ML-r²SCAN with HSE06 band edges predicts that the sulfur self-interstitial (S_i) in Ag2S (Pn-3m) (remark: further charges may be stable) has a charge-state transition level (0/−) referenced to the VBM of 1.8 eV.